ML-r2SCAN+rVV10 predicts that single-layer SnO in contact with Os(10-10) has an unrelaxed work of adhesion of 2.38 J m⁻². ML-r2SCAN+rVV10 predicts that single-layer arsenene in contact with Au(111) has an unrelaxed work of adhesion of 0.85 J m⁻². ML-r2SCAN+rVV10 predicts that single-layer α-In2Se3 (tetrahedral In down) in contact with Pd(110) has an unrelaxed work of adhesion of 1.66 J m⁻². ML-r2SCAN+rVV10 predicts that single-layer MoTe2 in contact with CoSi2(111) has an unrelaxed work of adhesion of 0.42 J m⁻². ML-r2SCAN+rVV10 gives single-layer WSSe (S side down) in contact with Rh(111) an unrelaxed work of adhesion of 1.43 J m⁻². ML-r2SCAN+rVV10 predicts that monolayer ZrS3 on Ca2N has an unrelaxed work of adhesion of 3.15 J m⁻². ML-r2SCAN+rVV10 gives monolayer SnS2 on Sb(0001) an unrelaxed work of adhesion of 0.28 J m⁻². ML-r2SCAN+rVV10 gives single-layer BiOCl in contact with AuIn2(111) an unrelaxed work of adhesion of 0.27 J m⁻². ML-r2SCAN+rVV10 gives single-layer α-In2Se3 (tetrahedral In down) in contact with Ti2CCl2 an unrelaxed work of adhesion of 0.22 J m⁻². ML-r2SCAN+rVV10 gives single-layer PtS2 in contact with Nb(110) an unrelaxed work of adhesion of 5.05 J m⁻². ML-r2SCAN+rVV10 gives single-layer BiOBr in contact with TaSe2 an unrelaxed work of adhesion of 0.23 J m⁻². ML-r2SCAN+rVV10 predicts that monolayer MoTe2 on VS2 has an unrelaxed work of adhesion of 0.35 J m⁻². ML-r2SCAN+rVV10 gives single-layer SnSe2 in contact with Rh(110) an unrelaxed work of adhesion of 4.80 J m⁻². ML-r2SCAN+rVV10 gives single-layer WSSe (S side down) in contact with Ru(10-11) an unrelaxed work of adhesion of 1.58 J m⁻². ML-r2SCAN+rVV10 gives single-layer PdSe2 in contact with RhTe2 an unrelaxed work of adhesion of 0.33 J m⁻². ML-r2SCAN+rVV10 gives single-layer h-BN in contact with Ti3C2Cl2 an unrelaxed work of adhesion of 0.26 J m⁻².